These calculated values have been blurred a little, so none is exact.

Going by approximate r2SCAN, the binding energy (energy released on pairing) for (S_C-S_C)⁰ from S_C⁰ + S_C⁰ for the S–S complex (SC–SC) in cubic diamond (carbon) should be about 2.27 eV.
The binding energy (energy released on pairing) for (V_O-Hᵢ)⁻³ from V_O⁻² + Hᵢ⁻¹ for the vacancy–H complex (V_O–Hᵢ) in alpha-aluminium oxide, according to approximate r2SCAN, is about 0.6 eV.
Within approximate r2SCAN, the binding energy (energy released on pairing) for (La_Hf-Mg_Hf)⁻¹ from La_Hf⁻¹ + Mg_Hf⁰ for La on Hf's site next to Mg on Hf's site in monoclinic HfO2 (P21/c) (remark: the host may rearrange around La_Hf–Mg_Hf(-1)) comes to 1.21 eV.
We report the approximate PBE0 binding energy (energy released on pairing) for (Mg_Si-O_N)⁺¹ from Mg_Si⁰ + O_N⁺¹ for Mg on Si's site next to O on N's site in beta-Si3N4 (P63/m) as 1.21 eV.
The entry for As on N's site next to In on Ga's site in wurtzite GaN (P63mc) records the approximate HSE06 binding energy (energy released on pairing) for EF at the CBM as about -0.7 eV.
